{"compound": "CdGaPSe", "space_group": "R3m, #160", "system": "(11-20) surface plane", "method": "ML-r2SCAN", "E_surf [J m-2]": 0.52}
{"compound": "BeMnAlBO6", "space_group": "P21/c, #14", "system": "temp. 300 K", "method": "ML-r2SCAN+rVV10", "monoisotopic lattice thermal conductivity [W m⁻¹ K⁻¹]": 29.5}
{"compound": "glassy Al30Co61Hf9", "method": "ML-r2SCAN", "remark": "a learned potential made the glass", "ΔEf [eV atom⁻¹]": -0.17}
{"compound": "Zr2PdS6", "space_group": "C2/m", "method": "ML-r2SCAN+rVV10", "rigidity modulus [GPa]": 20.2}
{"compound": "Re(0001) on top of SnO2(100)", "method": "ML-r2SCAN+rVV10 with HSE06 band edges", "Ec − EF at the interface [eV]": -0.19}
{"compound": "yttrium", "space_group": "P63/mmc, #194", "system": "single palladium impurity atom", "method": "ML-r2SCAN", "solution enthalpy referenced to the pure solute element [eV]": -0.86}
{"compound": "NiRu3As4", "space_group": "Pm, #6", "method": "ML-r2SCAN", "bulk elastic modulus [GPa]": 176}
{"compound": "MnAl3", "space_group": "Pm-3m, #221", "system": "migration of the aluminum vacancy, path: the easiest", "method": "ML-r2SCAN on a learned potential's paths", "migration barrier Em [eV]": 0.55}
{"compound": "Si0.67Sc0.14La0.12Ti0.07O1.87 glass", "method": "ML-r2SCAN", "remark": "a learned potential made the glass", "formation energy E_f [eV atom⁻¹]": -3.13}
{"compound": "AgGeSbSe3", "space_group": "Cc", "system": "(11-1) surface", "method": "ML-r2SCAN+rVV10", "ionization potential (IP) [eV]": 5.15}
{"compound": "Sr3Cr(BO3)3", "space_group": "R-3", "method": "ML-r2SCAN+U and HSE06", "low-frequency dielectric constant": 9.4}
{"compound": "CuBe4Al", "space_group": "F-43m, #216", "method": "ML-r2SCAN", "estimated band-gap energy [eV]": 0.00}
{"compound": "Hf2Mg3Ag4", "space_group": "P-3m1, #164", "method": "ML-r2SCAN", "formation energy [eV atom⁻¹]": -0.03}
{"compound": "Ga3AsS3", "space_group": "Pmn21", "method": "ML-r2SCAN", "optical dielectric constant": 6.55}
{"compound": "β-Al1.5In0.5O3/β-Al1.5Ga0.5O3 on β-Al1.5Ga0.5O3(001)", "method": "an ML model of a dielectric-dependent hybrid with spin–orbit coupling", "remark": "this method failed a lab check", "VBM of β-Al1.5In0.5O3 relative to β-Al1.5Ga0.5O3 [eV]": 0.19}
{"compound": "La0.72Si0.2Ta0.08OxNy glass (N/(N+O) = 0.15)", "method": "an ML model of a learned potential", "specific mass [g cm⁻³]": 5.83}
{"compound": "Ag4SbAl3", "space_group": "P21", "system": "(100) surface", "method": "ML-r2SCAN", "E_surf [J m-2]": 0.58}
{"compound": "KC7OF8", "space_group": "P1, #1", "method": "ML-r2SCAN+rVV10", "bulk elastic modulus [GPa]": 13.9}
{"compound": "Co2Cu5Pd3S10", "space_group": "C2/m, #12", "method": "ML-HSE06", "estimated band-gap energy [eV]": 0.00}
{"compound": "Mg(BaF2)2(PF6)2", "space_group": "Pbam, #55", "method": "ML-r2SCAN+rVV10", "CBM effective mass [m_e]": 0.63}
{"compound": "CsScS2", "space_group": "P63/mmc, #194", "method": "ML-r2SCAN+rVV10", "CBM effective mass [m_e]": 0.59}
{"compound": "H9C8NO2", "space_group": "P-1", "method": "ML-HSE06", "estimated band-gap energy [eV]": 3.63}
{"compound": "Ag2CrCl4", "space_group": "P21/c, #14", "method": "ML-r2SCAN+U", "hole effective mass mp* [m_e]": 5.2}
{"compound": "Ti3C2Cl2–single-layer SnO interface", "method": "ML-r2SCAN+rVV10", "unrelaxed work of adhesion [J m-2]": 0.19}